monoclinic Pb₃Bi₂₄ThTe₁₂Se₁₂O₄ (30-1) in Cm / ML-RPBE / adsorption energy of OH by RPBE: -0.1 eV
HoRhSi in Pnma, (001) surface / ML-r2SCAN meta-GGA / adsorption energy of COOH by r2SCAN: -2.5 eV
orthorhombic Y₂Au₅Ga₃ (221) in Cmc2₁ / ML-RPBE / adsorption energy of S by RPBE: -1.6 eV
FeTaO4 in Cmmm, (010) surface / ML-RPBE / adsorption energy of N by RPBE: 2.9 eV
Nd6Dy2Mg2Sc2Rh in R-3, (10-10) surface / ML-RPBE / adsorption energy of H by RPBE: -0.9 eV
rhombohedral NaCu₂Te₄ (0001) in R-3m / ML-RPBE / adsorption energy of H by RPBE: 0.4 eV
monoclinic Pa₃Cu₇P₄ (010) in C2/m / an ML model of the study of adsorption in HSE06+D4 (starting from r2SCAN's structures) / adsorption energy of H by HSE06+D4: -1.0 eV
RbEr5Ag6Hg2Te4 in R-3, (10-11) surface / ML-RPBE / adsorption energy of O by RPBE: -1.4 eV
orthorhombic HfB (100) in Cmcm / ML-RPBE / adsorption energy of N by RPBE: -2.3 eV
trigonal ZrMnSb₂ (01-12) in P-3m1 / ML-RPBE / adsorption energy of H by RPBE: -0.2 eV
orthorhombic VAlGe (131) in Fdd2 / ML-RPBE / adsorption energy of H by RPBE: -0.3 eV
rhombohedral PdTa₁₄C₇S₁₄ (8-3-52) in R-3 / ML-RPBE / adsorption energy of S by RPBE: -0.6 eV